# Surrogate-model predictions

Calculations on Pb2MnMoO6 in Fm-3m with ML-r²SCAN+U yield an energy change from FM to the most stable non-FM ordering of -8 meV per magnetic atom.

Calculations on Zn3Co9B12Pd7W6 in #160 with ML-DFT-r2SCAN yield an energy change from FM to the most stable non-FM ordering of -6 meV per magnetic atom.

With ML-r²SCAN+U, we obtain for MnCdIr2O6 in P2/m an energy change from FM to the most stable non-FM ordering of -9 meV per magnetic atom.

With ML-DFT-r2SCAN, we obtain for FrFe8Sn2GeB4P3 in #87 an energy change from FM to the most stable non-FM ordering of -38 meV per magnetic atom.

Calculations on BaReO3 in P63/mmc with ML-DFT-HSE06 yield an energy change from FM to the most stable non-FM ordering of -261 meV per magnetic atom.

With ML-DFT-r2SCAN, we obtain for Sr4Zn10Ga4IrPd in #115 an energy change from FM to the most stable non-FM ordering of -1 meV per magnetic atom.

With ML-r²SCAN+rVV10, we obtain for LaYAl2Ni4S10 in #8 an energy change from FM to the most stable non-FM ordering of -74 meV per magnetic atom.

Calculations on InFe2 in I4/mmm with ML-r²SCAN+rVV10 yield an energy change from FM to the most stable non-FM ordering of 21 meV per magnetic atom.